Estimated by a model fitted to DFT

Pm-3m ScRh3(111) on Fd-3m ScNi2(111)
functional: ML-r²SCAN+rVV10
ideal work of separation: 4.27 J m⁻²

cubic NaI(100) on cubic NdN(100)
functional: ML-r²SCAN+rVV10
ideal work of separation: 0.38 J m⁻²

ruthenium diboride-structured OsB$_{2}$(110)–RuAl(110) interface
functional: ML-r²SCAN+rVV10
remark: this method has passed no lab check, and failed one on pairs that react
ideal work of separation: 4.34 J m⁻²

tetragonal Ba$_{2}$ZnN$_{2}$(101) on orthorhombic Cs$_{2}$Se$_{3}$(110)
functional: ML-r²SCAN+rVV10
ideal work of separation: 0.54 J m⁻²

cubic LaPd$_{3}$(100) on hexagonal TaS$_{2}$(0001)
functional: ML-r²SCAN+rVV10
ideal work of separation: 2.09 J m⁻²

fluorite-structured CeO$_{2}$(110)–Ni(001) interface
functional: ML-r²SCAN+rVV10
remark: this method failed a lab check: a work of adhesion's change between two substrates
ideal work of separation: 1.93 J m⁻²

tetragonal MnIr(112) on orthorhombic Na$_{2}$PtO$_{2}$(001)
functional: ML-r²SCAN+rVV10
remark: this method failed a lab check: work of separation
ideal work of separation: 1.29 J m⁻²

Sr-terminated orthorhombic perovskite-structured SrHfO$_{3}$(010)–RuAl(110) interface
functional: ML-r²SCAN+rVV10
remark: this method failed a lab check: a work of adhesion's change between two substrates
ideal work of separation: 0.95 J m⁻²

Fdd2 PtF4(010) on P4/nmm PbClF(001)
functional: ML-r²SCAN+rVV10
ideal work of separation: 0.27 J m⁻²

monoclinic tungsten trioxide-structured WO$_{3}$(010)–Mo(110) interface
functional: ML-r²SCAN+rVV10
remark: this method failed a lab check: a work of adhesion's change between two substrates
ideal work of separation: 1.95 J m⁻²

cubic TbMg(110) on tetragonal BaTiO$_{3}$(100)
functional: ML-r²SCAN+rVV10
remark: this method failed a lab check: work of separation
ideal work of separation: 2.51 J m⁻²

I4/mcm Fe2B(101) on Im-3m Ta(100)
functional: ML-r²SCAN+rVV10
ideal work of separation: 4.87 J m⁻²

cubic TbTe(100) on cubic TaC(100)
functional: ML-r²SCAN+rVV10
ideal work of separation: 1.21 J m⁻²

anti-CdI2-structured Ta$_{2}$C(0001)–Rh(001) interface
functional: ML-r²SCAN+rVV10
remark: this method has passed no lab check, and failed one on pairs that react
ideal work of separation: 6.83 J m⁻²

monoclinic ZrTe$_{3}$(001) on tetragonal Zr$_{3}$Te(100)
functional: ML-r²SCAN+rVV10
ideal work of separation: 2.12 J m⁻²

cubic CoAl(110) on tetragonal AgInTe$_{2}$(110)
functional: ML-r²SCAN+rVV10
remark: this method failed a lab check: work of separation
ideal work of separation: 1.55 J m⁻²

tetragonal Ni$_{2}$B(211) on tetragonal WB(001)
functional: ML-r²SCAN+rVV10
ideal work of separation: 4.52 J m⁻²

monoclinic Ga$_{4}$GeO$_{8}$(001) on cubic InP(110)
functional: ML-r²SCAN+rVV10
ideal work of separation: 0.75 J m⁻²

cubic SrS(100) on trigonal PtS$_{2}$(0001)
functional: ML-r²SCAN+rVV10
ideal work of separation: 0.43 J m⁻²

P63/mmc Ti2GaN(0001) on P63/mcm Hf5Si3(10-10)
functional: ML-r²SCAN+rVV10
ideal work of separation: 4.6 J m⁻²

Fm-3m ThP(100) on I-42d AgAlS2(101)
functional: ML-r²SCAN+rVV10
remark: this method failed a lab check: work of separation
ideal work of separation: 1.14 J m⁻²

cubic Co$_{2}$MnGa(110) on cubic K$_{3}$OI(100)
functional: ML-r²SCAN+rVV10
remark: this method failed a lab check: work of separation
ideal work of separation: 1.29 J m⁻²

rhombohedral MoB$_{2}$(01$\bar{1}$2) on tetragonal NbIr(110)
functional: ML-r²SCAN+rVV10
ideal work of separation: 4.72 J m⁻²

hexagonal Ti$_{3}$SiC$_{2}$(0001) on trigonal Mg$_{4}$Ta$_{2}$O$_{9}$(0001)
functional: ML-r²SCAN+rVV10
remark: this method failed a lab check: work of separation
ideal work of separation: 2.65 J m⁻²

orthorhombic IrGe(101) on InSe(0001) (P6$_{3}$/mmc)
functional: ML-r²SCAN+rVV10
remark: this method failed a lab check: work of separation
ideal work of separation: 0.37 J m⁻²

tetragonal HfH$_{2}$(101) on cubic Mo(110)
functional: ML-r²SCAN+rVV10
ideal work of separation: 3.61 J m⁻²

N-terminated δ-MoN-structured MoN(11$\bar{2}$0)–Ag(001) interface
functional: ML-r²SCAN+rVV10
remark: this method has passed no lab check, and failed one on pairs that react
ideal work of separation: 1.15 J m⁻²

cubic NaI(100) on trigonal HfS$_{2}$(0001)
functional: ML-r²SCAN+rVV10
ideal work of separation: 0.21 J m⁻²

P-421m BaS3(100) on P42/ncm AuBr(001)
functional: ML-r²SCAN+rVV10
ideal work of separation: 0.25 J m⁻²

cubic YbHg(111) on hexagonal Os(10$\bar{1}$1)
functional: ML-r²SCAN+rVV10
ideal work of separation: 3.04 J m⁻²

cubic Nb(111) on orthorhombic Ru$_{5}$Si$_{3}$(100)
functional: ML-r²SCAN+rVV10
ideal work of separation: 5.45 J m⁻²

rhombohedral Bi(01$\bar{1}$2) on hexagonal TaB$_{2}$(10$\bar{1}$1)
functional: ML-r²SCAN+rVV10
ideal work of separation: 1.28 J m⁻²